Surrogate-model predictions

surrogate HSE06 predicts that the 1NN complex of Si at a site normally held by Zr with W substituting for Zr in monoclinic ZrO2 has a neutral-state association energy of 0.13 eV.
estimated HSE06 gives N substituting for O next to Y on the Zr site in HfZrO4 [Pc] (an ordered alloy) a binding energy of the neutral pair of 1.52 eV.
surrogate HSE06 gives Ga in place of one Al atom next to substitutional N on the O sublattice in θ-Al2O3 an energy gain upon Ga_Al(0) + N_O(0) → Ga_Al–N_O(0) of 0.05 eV.
ML-HSE06 gives interstitial Fe next to interstitial Si in diamond cubic Si a neutral binding energy of 1.55 eV.
ML-HSE06 gives Si on the N site paired with an extra, interstitial F atom in hexagonal GaN an equilibrium binding energy at the conduction band's bottom of -0.12 eV.
estimated HSE06 gives Al occupying one Ga site with substitutional Na on the Ga site as its nearest neighbour in β-Ga2O3 [C2/m] a binding energy associated with Al_Ga(0) + Na_Ga(-1) → Al_Ga–Na_Ga(-1) of 0.08 eV.
surrogate HSE06 predicts that Br on C's site next to interstitial Ni in cubic diamond (C) has a binding energy (attraction positive) for Br_C(-1) + Ni_i(-1) → Br_C–Ni_i(-2) of 2.2 eV.
estimated HSE06 predicts that a vacancy on the Y sublattice neighboring vanadium in an interstitial position in cubic Y2O3 has a pairing energy for V_{Y}^{2-} + vanadium_{i}^{3+} -> (V_{Y}-vanadium_{i})^{1+} (positive = bound) of 4.31 eV.
surrogate HSE06 gives a Te_O substitution beside strontium replacing a tin atom in tetragonal rutile SnO2 a fixed-charge binding energy for Sr_Sn(-2) + Te_O(+2) → Sr_Sn–Te_O(0) of 2.55 eV.
ML-estimated HSE06 predicts that the Ca_Si substitutional defect next to one Ga atom in place of a host Si atom in α-quartz SiO2 [P3221] has an energy released by the reaction Ca_Si(-2) + Ga_Si(-1) → Ca_Si–Ga_Si(-3) of -1.95 eV.
ML-predicted HSE06 predicts that the As_N-V_Al pair in wurtzite AlN has a defect-pair binding energy for As_N(+3) + v_Al(+1) → As_N–v_Al(+4) of 6.4 eV.
ML-HSE06 predicts that beryllium substituting for hafnium paired with a tungsten atom occupying a hafnium site in polar orthorhombic HfO2 [Pca21] has a binding energy (positive if they attract) (Fermi level at the conduction band's bottom) of -1.1 eV.